Values estimated by a neural network for possibly hypothetical materials.

| Compound | Space group | System | Theory | Remark | Result |
|---|---|---|---|---|---|
| YRhGaSb3 | C2/m, No. 12 | (100) face | ML-r2SCAN+rVV10 | - | γ_surf 0.8 J/m² |
| C(100) (Fd-3m)/Zr3O(10-11) (R-3c) | - | - | ML-r2SCAN+rVV10 | this method failed a lab check | work of separation (WoS) 4.7 J/m² |